Machine-learning estimates for real and hypothetical materials (not first-principles results):

Na4Hf2O9 in No. 2 | ML-r2SCAN (remark: without LO-TO splitting) | highest Γ-point phonon frequency 1033 cm-1
C14 Laves phase ThTc2 | ML-r2SCAN (remark: without LO-TO splitting) | highest Γ-point phonon frequency 253 cm-1
AgGdCr2O8 in No. 13 | ML-r2SCAN (remark: without LO-TO splitting) | highest Γ-point phonon frequency 962 cm-1
BaYHfAu2O7 in No. 2 | ML-PBE0 (remark: without LO-TO splitting) | highest Γ-point phonon frequency 753 cm-1
CsRbAl6O4N4 in C222 | ML-r2SCAN (remark: without LO-TO splitting) | highest Γ-point phonon frequency 920 cm-1
Zn3Al2SeS5 in No. 146 | ML-r2SCAN (remark: without LO-TO splitting) | highest Γ-point phonon frequency 447 cm-1
IrTa3Sb12O32 in No. 1 | ML-r2SCAN (remark: without LO-TO splitting) | highest Γ-point phonon frequency 881 cm-1
Ba3Ga4O9 in R3 | ML-r2SCAN (remark: without LO-TO splitting) | highest Γ-point phonon frequency 764 cm-1
Ca4Ge3CSe4O4 in No. 2 | ML-r2SCAN (remark: without LO-TO splitting) | highest Γ-point phonon frequency 1248 cm-1
K3YbTaGaFe2O10 in No. 1 | ML-r2SCAN+rVV10 (remark: without LO-TO splitting) | highest Γ-point phonon frequency 831 cm-1
uranium antimonide in No. 15 | ML-r2SCAN (remark: without LO-TO splitting) | highest Γ-point phonon frequency 137 cm-1
ZnAu2GeS4 in No. 82 | ML-r2SCAN (remark: without LO-TO splitting) | highest Γ-point phonon frequency 372 cm-1
Sr3Y2Ge3O12 in No. 230 | ML-r2SCAN0 (remark: without LO-TO splitting) | highest Γ-point phonon frequency 814 cm-1
K4MgCl6 in R-3c | ML-r2SCAN+rVV10 (remark: without LO-TO splitting) | highest Γ-point phonon frequency 290 cm-1
MnHfSiO5 in No. 72 | ML-r2SCAN+U (remark: without LO-TO splitting) | highest Γ-point phonon frequency 1023 cm-1
Ca5MgO6 in No. 58 | ML-r2SCAN (remark: without LO-TO splitting) | highest Γ-point phonon frequency 534 cm-1
Dy10Mg5Te8S12 in No. 166 | ML-r2SCANh (remark: without LO-TO splitting) | highest Γ-point phonon frequency 372 cm-1
Zn5Ag4O7 in No. 164 | ML-HSE06 (remark: without LO-TO splitting) | highest Γ-point phonon frequency 636 cm-1
Li2ZnS2 in No. 137 | ML-r2SCAN (remark: without LO-TO splitting) | highest Γ-point phonon frequency 434 cm-1
Ag2PdCr2O6 in No. 12 | ML-r2SCAN (remark: without LO-TO splitting) | highest Γ-point phonon frequency 642 cm-1
BaFe2S4 in No. 70 | ML-r2SCAN (remark: without LO-TO splitting) | highest Γ-point phonon frequency 400 cm-1
FeV3O8 in No. 8 | ML-r2SCAN+U (remark: without LO-TO splitting) | highest Γ-point phonon frequency 909 cm-1
NaAuS in No. 68 | ML-r2SCAN+rVV10 (remark: without LO-TO splitting) | highest Γ-point phonon frequency 328 cm-1
Eu3CoGa8O16 in P-4m2 | ML-r2SCAN+U (remark: without LO-TO splitting) | highest Γ-point phonon frequency 734 cm-1